Crystal & Functional & Remark & Band offset VBM(Si₀.₃₇₅Ge₀.₆₂₅) − VBM(Si₀.₀₆₂₅Ge₀.₉₃₇₅) [eV] \\
\hline
Si₁₋ₓGeₓ (x = 0.625)/Si₁₋ₓGeₓ (x = 0.9375) interface grown on Si₀.₅Ge₀.₅(001) & ML-HSE06+SOC & this method failed a lab check & -0.3 \\